1. PbSn$_{0.5}$Zr$_{0.5}$O$_{3}$/Ca$_{0.5}$Pb$_{0.5}$Zr$_{0.5}$Hf$_{0.5}$O$_{3}$ heterojunction grown on PrScO$_{3}$(001): an ML model of a dielectric-dependent hybrid + spin-orbit coupling (remark: this method failed a lab check) valence-band offset (first layer minus the second layer) -0.5 eV
2. β-Ga$_{1.75}$In$_{0.25}$O$_{3}$/β-AlGa$_{0.5}$In$_{0.5}$O$_{3}$ heterojunction grown on β-Al$_{0.5}$Ga$_{1.5}$O$_{3}$(001): an ML model of a dielectric-dependent hybrid + spin-orbit coupling (remark: this method failed a lab check) valence-band offset (first layer minus the second layer) 0.0 eV
3. LaAlO3/BiLuO3 on KTaO3(001): an ML model of a dielectric-dependent hybrid + spin-orbit coupling (remark: this method failed a lab check) valence-band offset (first layer minus the second layer) -1.0 eV
4. Ba0.5Pb0.5HfO3/CaSnO3 on SrTiO3(001): an ML model of a dielectric-dependent hybrid + spin-orbit coupling (remark: this method failed a lab check) valence-band offset (first layer minus the second layer) 1.4 eV
5. LaSc$_{0.75}$Ga$_{0.25}$O$_{3}$/KNbO$_{3}$ heterojunction grown on PbSnO$_{3}$(001): an ML model of a dielectric-dependent hybrid + spin-orbit coupling (remark: this method failed a lab check) valence-band offset (first layer minus the second layer) -0.3 eV
6. KSb$_{0.5}$Ta$_{0.5}$O$_{3}$/KTaO$_{3}$ heterojunction grown on BiLuO$_{3}$(001): an ML model of a dielectric-dependent hybrid + spin-orbit coupling (remark: this method failed a lab check) valence-band offset (first layer minus the second layer) -0.3 eV
7. KTaO$_{3}$/SrSnO$_{3}$ heterojunction grown on SrTiO$_{3}$(001): an ML model of a dielectric-dependent hybrid + spin-orbit coupling (remark: this method failed a lab check) valence-band offset (first layer minus the second layer) 0.4 eV
8. β-Al$_{1.25}$In$_{0.5}$Ga$_{0.25}$O$_{3}$/β-Ga$_{1.5}$Al$_{0.5}$O$_{3}$ heterojunction grown on β-Al$_{0.25}$Ga$_{1.75}$O$_{3}$($\bar{2}$01): an ML model of a dielectric-dependent hybrid + spin-orbit coupling (remark: this method failed a lab check) valence-band offset (first layer minus the second layer) 0.2 eV
9. β-AlGa$_{0.75}$In$_{0.25}$O$_{3}$/β-Ga$_{0.5}$Al$_{1.5}$O$_{3}$ heterojunction grown on β-Ga$_{2}$O$_{3}$(010): an ML model of a dielectric-dependent hybrid + spin-orbit coupling (remark: this method failed a lab check) valence-band offset (first layer minus the second layer) 0.0 eV
10. Ba$_{0.5}$Ca$_{0.5}$Hf$_{0.25}$Ti$_{0.75}$O$_{3}$/KNb$_{0.25}$Ta$_{0.75}$O$_{3}$ heterojunction grown on BaTiO$_{3}$(001): an ML model of a dielectric-dependent hybrid + spin-orbit coupling (remark: this method failed a lab check) valence-band offset (first layer minus the second layer) 0.1 eV
11. CaZrO$_{3}$/K$_{0.5}$Ag$_{0.5}$Ta$_{0.5}$Nb$_{0.5}$O$_{3}$ heterojunction grown on AgSbO$_{3}$(001): an ML model of a dielectric-dependent hybrid + spin-orbit coupling (remark: this method failed a lab check) valence-band offset (first layer minus the second layer) -0.7 eV
12. β-Al$_{0.25}$In$_{0.5}$Ga$_{1.25}$O$_{3}$/β-Ga$_{1.5}$In$_{0.5}$O$_{3}$ heterojunction grown on β-Ga$_{2}$O$_{3}$($\bar{2}$01): an ML model of a dielectric-dependent hybrid + spin-orbit coupling (remark: this method failed a lab check) valence-band offset (first layer minus the second layer) 0.0 eV
13. β-Ga2O3/β-Al1.25Ga0.75O3 on β-Al0.75In0.25GaO3(−201): an ML model of a dielectric-dependent hybrid + spin-orbit coupling (remark: this method failed a lab check) valence-band offset (first layer minus the second layer) 0.3 eV
14. SrSnO3/SrZr0.75Hf0.25O3 on PbZr0.5Hf0.5O3(001): an ML model of a dielectric-dependent hybrid + spin-orbit coupling (remark: this method failed a lab check) valence-band offset (first layer minus the second layer) -0.1 eV
15. NaTa0.25Nb0.75O3/AgTaO3 on LaAl0.75Sc0.25O3(001): an ML model of a dielectric-dependent hybrid + spin-orbit coupling (remark: this method failed a lab check) valence-band offset (first layer minus the second layer) -0.9 eV
16. KTaO$_{3}$/BaSn$_{0.5}$Hf$_{0.5}$O$_{3}$ heterojunction grown on Ba$_{0.5}$Pb$_{0.5}$TiO$_{3}$(001): an ML model of a dielectric-dependent hybrid + spin-orbit coupling (remark: this method failed a lab check) valence-band offset (first layer minus the second layer) 0.3 eV